Surrogate-model predictions

Task: estimate the ML-r2SCAN+rVV10 result for orthorhombic FeP2 (101)/orthorhombic SrHfO3 (010).
Answer: work of separation 1.76 J/m²

Q: What does ML-r2SCAN+rVV10 give for cubic ScAuSn (110)/marcasite-type OsSb2 (110)?
A: The work of separation is 1.81 J/m².